{"compound": "W", "system": "dilute solid solution of yttrium", "method": "ML-r2SCAN", "heat of solution with respect to the pure elemental solute [eV]": 2.49}